# Surrogate-model predictions for materials that may not exist

1. AlAs0.4375Sb0.5625/InSb on In0.625Al0.375As(001): ML-HSE06+SOC (remark: this method failed a lab check) electron barrier from the first layer into the second -0.4 eV
2. SiGe (90.625% Ge)–Si heterointerface on a (001) GaP0.5625Sb0.4375 substrate: ML-HSE06+SOC (remark: this method failed a lab check) electron barrier from the first layer into the second -0.6 eV
3. GaAs0.5625P0.4375/Ge on Ge(001): ML-HSE06+SOC (remark: this method failed a lab check) electron barrier from the first layer into the second -0.2 eV
4. In0.6875Al0.3125As0.875P0.125–Al0.25Ga0.75As0.0625Sb0.9375 heterointerface on a (001) InP substrate: ML-HSE06+SOC (remark: this method failed a lab check) electron barrier from the first layer into the second 0.6 eV